glassy Ge<sub>29</sub>Te<sub>19</sub>Se<sub>52</sub> was studied in ML-r2SCAN meta-GGA (remark: a learned potential made the glass), where its dielectric constant κ (static) equals 10.9.
amorphous Zn45Fe21W19Si15 oxide was studied in ML-r2SCAN meta-GGA (remark: a learned potential made the glass), where its dielectric constant κ (static) equals 11.3.
Within ML-r2SCAN meta-GGA, glassy Ge<sub>26</sub>Te<sub>28</sub>Se<sub>18</sub>S<sub>28</sub> (remark: a learned potential made the glass) is found to have a dielectric constant κ (static) of 10.9.
Within ML-r2SCAN meta-GGA, amorphous Al86Sc14 oxide (remark: a learned potential made the glass) is found to have a dielectric constant κ (static) of 9.8.